Calculated results with some random noise added

approximate HSE predicts that the (Si_Ge + Al_Ge) complex in alpha-quartz germanium oxide has a transition level below conduction band (+1/0) of 5.26 eV.